Estimates for ideal, clean interfaces

Ca₂Sn(100) (Pnma) on RbBr(100) (Fm-3m) by ML-predicted r2SCAN+rVV10 -> interface separation energy 0.58 J m-2
FePt(101) (P4/mmm) on MgAg(110) (Pm-3m) by ML-predicted r2SCAN+rVV10 -> interface separation energy 3.09 J m-2
Pt₂Si(112) (I4/mmm) on TaNi₂(001) (I4/mmm) by ML-predicted r2SCAN+rVV10 -> interface separation energy 3.81 J m-2
TiRe(110) (Pm-3m) on Ti₃InN(100) (Pm-3m) by ML-predicted r2SCAN+rVV10 -> interface separation energy 4.24 J m-2
CoGe(001) (C2/m) on ZnAl₂O₄(100) (Fd-3m) by ML-predicted r2SCAN+rVV10 (remark: this method failed a lab check: work of separation) -> interface separation energy 2.08 J m-2
SrRuO₃(010) (Pnma) on Hf₅Ge₃(10-10) (P6₃/mcm) by ML-predicted r2SCAN+rVV10 -> interface separation energy 4.7 J m-2
film of Ni(001) on W-terminated CuAl2-structured W₂B(001) by ML-predicted r2SCAN+rVV10 (remark: this method has passed no lab check, and failed one on pairs that react) -> work of interfacial separation per unit area 5.29 J m-2
film of W(110) on rutile-structured IrO₂(101) by ML-predicted r2SCAN+rVV10 (remark: this method has passed no lab check, and failed one on pairs that react) -> work of interfacial separation per unit area 5.03 J m-2
LaSn₃(100) (Pm-3m) on BiOCl(001) (P4/nmm) by ML-predicted r2SCAN+rVV10 (remark: this method failed a lab check: work of separation) -> interface separation energy 0.61 J m-2
Ni₂Si(101) (Pnma) on Ag₅SbS₄(110) (Cmc2₁) by ML-predicted r2SCAN+rVV10 (remark: this method failed a lab check: work of separation) -> interface separation energy 1.87 J m-2
TaAs(103) (I4₁md) on RuB₂(001) (Pmmn) by ML-predicted r2SCAN+rVV10 -> interface separation energy 2.72 J m-2
BiScO₃(010) (Cc) on SrHfO₃(001) (Pnma) by ML-predicted r2SCAN+rVV10 -> interface separation energy 2.25 J m-2
BaMoO₄(101) (I4₁/a) on InGaO₃(0001) (P6₃/mmc) by ML-predicted r2SCAN+rVV10 -> interface separation energy 0.37 J m-2
W₂C(010) (Pbcn) on Pt₂Te₃(0001) (R-3m) by ML-predicted r2SCAN+rVV10 -> interface separation energy 2.03 J m-2
film of Os(0001) on FeB-structured ZrSi(210) by ML-predicted r2SCAN+rVV10 (remark: this method has passed no lab check, and failed one on pairs that react) -> work of interfacial separation per unit area 3.94 J m-2
LaZn₅(0001) (P6/mmm) on W(111) (Im-3m) by ML-predicted r2SCAN+rVV10 -> interface separation energy 3.46 J m-2
Fm-3m ThN(100) on P212121 BaSiO3(001) by ML-predicted r2SCAN+rVV10 (remark: this method failed a lab check: work of separation) -> interface separation energy 0.98 J m-2
ZnSb(010) (Pbca) on Ba₃Nb₂O₈(01-12) (R-3m) by ML-predicted r2SCAN+rVV10 -> interface separation energy 0.68 J m-2
Pm-3m LaZn(100) on F-43m ZnS(100) by ML-predicted r2SCAN+rVV10 (remark: this method failed a lab check: work of separation) -> interface separation energy 2.59 J m-2
film of Co(0001) on Sc-terminated aluminium diboride-structured ScB₂(11−21) by ML-predicted r2SCAN+rVV10 (remark: this method has passed no lab check, and failed one on pairs that react) -> work of interfacial separation per unit area 2.76 J m-2
ZrB₁₂(100) (Fm-3m) on HoMg(110) (Pm-3m) by ML-predicted r2SCAN+rVV10 -> interface separation energy 3.58 J m-2
film of Fe(110) on orthorhombic perovskite-structured LaGaO₃(010) by ML-predicted r2SCAN+rVV10 (remark: this method failed a lab check: a work of adhesion's change between two substrates) -> work of interfacial separation per unit area 2.29 J m-2
film of CoAl(110) on FeSi-structured CoSi(110) by ML-predicted r2SCAN+rVV10 (remark: this method has passed no lab check, and failed one on pairs that react) -> work of interfacial separation per unit area 3.24 J m-2
Ru(10-10) (P6₃/mmc) on Re(0001) (P6₃/mmc) by ML-predicted r2SCAN+rVV10 -> interface separation energy 5.87 J m-2